These calculated values have been blurred a little, so none is exact.

Based on approximate HSE06 hybrid DFT, the migration barrier along [0 0 1] for B migration by the interstitial mechanism in GeO2 (P42/mnm, rutile, charge +3) is estimated at 1.0 eV.
Our approximate r2SCAN meta-GGA estimate of the ΔG_seg at grain boundaries for S in Ir at 650 K is -1.51 eV.
The 3D migration energy E_m (upper bound) obtained with approximate r2SCAN meta-GGA for interstitial Fe diffusion in zircon-type ZrSiO₄ (I4₁/amd, no. 141, q=0, unpaired electrons: 2) is about 2.94 eV.
The energy change on moving the impurity from bulk germanium to the interface obtained with approximate r2SCAN meta-GGA for C_Ge at the GaAs/Ge(001) heterointerface (2D concentration of 1.55×10¹⁴ atoms per cm²) is -0.26 eV.
The approximate r2SCAN+rVV10 with HSE06 band edges data give the valence band step from the top layer to the bottom layer for a vertical Mg(OH)₂/InSe heterostructure of monolayers (remark: this method failed a lab check: barrier for holes) as -1.18 eV.
The lowest energy found at a separation of 3.98 Å relative to the nearest-neighbor pair (charge state -2) that approximate r2SCAN meta-GGA assigns to the N–Ta complex (NS–TaMo) in 2H-MoS₂ is -0.3 eV.
Approximate r2SCAN meta-GGA energy change on moving the impurity from bulk germanium to the interface for the Ge/Si(111) heterojunction with C on an interfacial Ge or Si site (2D concentration of 0.65×10¹⁴ atoms per cm²): -0.23 eV.
The approximate r2SCAN+rVV10 with HSE06 band edges prediction for the p-type Schottky barrier height of tetragonal AlInP₂(112) [zincblende (110)] contacted by hexagonal Ti₂AlC(0001) (remark: this method failed a lab check: a barrier's change between two metals on one substrate) is about 1.4 eV.
Approximate r2SCAN meta-GGA puts the energy of segregation to the interface from within Al₀.₅Ga₀.₅As for the Cd-on-Al or Cd-on-Ga substitutional defect at the interface of Al₀.₅Ga₀.₅As on (001) GaAs (2D concentration of 1.56×10¹⁴ atoms per cm²) at about 0.0 eV.
Estimated conduction band step from the substrate to the film for tetragonal AgAlS₂(101) on top of tetragonal BaTiO₃(100) (approximate r2SCAN+rVV10 with HSE06 band edges): about 2.2 eV.
Question: For the junction between Cd₀.₈₁₂₅Zn₀.₁₈₇₅S and ZnSe on GaAs(001), what is the valence band step from the second layer to the first layer in approximate HSE06 + spin-orbit coupling? Answer: -0.54 eV.
For K migration by the interstitial mechanism in SnO (P4/nmm, tetragonal, charge +1), the energy barrier for migration within the (0 0 1) plane at the approximate r2SCAN meta-GGA level of theory is 0.6 eV.
Evaluating the work of separation for hexagonal Zr(0001) with a CrB-type TaB(111) overlayer with approximate r2SCAN+rVV10 gives about 5.0 J/m².
The approximate HSE06 hybrid DFT number for the energy of segregation to the interface from within GaAs of O incorporated on the As sublattice at the Al₀.₅Ga₀.₅As-on-GaAs(001) interface (2D concentration of 1.56×10¹⁴ atoms per cm²) is -1.1 eV.
The approximate r2SCAN (VASP, unrelaxed, k points: 4) functional places the n-SBH change for the boron impurity occupying silicon site 2 in plane 5, surrounded by 4 Si, at an amorphous Ti₀.₅₀Si₀.₅₀ contact on silicon (sample 10) at about 1.17 eV.
Turning to the N–Y complex (NO–YLa) in A-type La₂O₃, the approximate HSE06 hybrid DFT metastable charge-state transition level (+1/0) under the CBM amounts to 3.5 eV.
